Estimates from a network trained on simulations for possibly hypothetical materials

When monoclinic H₇C₁₂BrNCl (P2₁, no. 4) is calculated with ML-r²SCAN+rVV10, the formation energy is 0.04 eV per atom.